Calculated results with some random noise added

monoclinic Ga2O3, Mg on Ga's site next to Zn on Ga's site by approximate HSE06 (remark: the host may rearrange around Mg_Ga–Zn_Ga(+1)) → +1/0 thermodynamic level (from VBM) 0.3 eV